# A fitted model's guesses for materials that may not exist (not calculations)

Re(0001) on scheelite-structured SrMoO4(001) / ML-r2SCAN+rVV10 (remark: this method failed a lab check) / work of separation: 1.08 J/m²
Sr(111) on spinel-structured MgGa2O4(001) / ML-r2SCAN+rVV10 (remark: this method failed a lab check) / work of separation: 1.11 J/m²
Zr(0001) on Hf-ended SrHfO3(101) (orthorhombic perovskite structure) / ML-r2SCAN+rVV10 (remark: this method failed a lab check) / work of separation: 2.02 J/m²
Nb(110) on Ga2O3(01−12) (corundum type) / ML-r2SCAN+rVV10 (remark: this method failed a lab check) / work of separation: 2.80 J/m²
Pd(111) on rhenium diboride-structured ReB2(10−10) / ML-r2SCAN+rVV10 (remark: this method failed a lab check) / work of separation: 4.72 J/m²
Na(110) on ζ-Fe2N-structured W2C(111) / ML-r2SCAN+rVV10 (remark: this method failed a lab check) / work of separation: 1.52 J/m²
Y(0001) on Mo-terminated A15-structured Mo3Si(001) / ML-r2SCAN+rVV10 (remark: this method failed a lab check) / work of separation: 3.35 J/m²
Bi(0001) on Mo2C(101) (ζ-Fe2N structure) / ML-r2SCAN+rVV10 (remark: this method failed a lab check) / work of separation: 1.73 J/m²